Estimates, from a fitted model

# ML-estimated bulk modulus [gigapascals]; ML-estimated total thermal conductivity [W/mK]
PPt is 186, 19.7
RbCoBr3 is 16.8, 0.86
Mg0.975Al0.102Si0.8298C0.0922O2.974 is 139, 4.37
tetragonal PrCdPO (space group P4/nmm) is 92, 3.31
Li0.35Co0.5Ir0.5O2 is 142, 4.71
Ru2N is 307, 22.2
ScTaB4 is 256, 82
SeWO6 (space group C2/c) is 38.0, 3.85